A fitted model's guesses for materials that may not exist.

With ML-DFT (r2SCAN), we obtain for triclinic LiCaYMg3N4 (#1) a largest shear d of 13.8 pC/N.
With ML-DFT (r2SCAN), we obtain for monoclinic Ag2HgSiSeTe3 (#8) a largest shear d of 30.9 pC/N.